# Neural-network predictions for possibly hypothetical materials (not calculations)

formula  space group  functional  estimated band gap [eV]
Pb₆RhO₈  Fm-3m  ML-HSE06 hybrid DFT  0.7
Bi₂ScInO₆  R3  ML-HSE06 hybrid DFT  4.2